# Estimates from a network trained on simulations for known or invented materials (not simulated directly)

Calculations on GeO6RuSi (space group #4) with ML-r²SCAN yield an ε_∞ of 6.55. With ML-r²SCAN, we obtain for K4Li3Tl2Ga3F18 (space group R-3m) a clamped-ion permittivity ε_∞ computed with the r2SCAN functional of 2.38.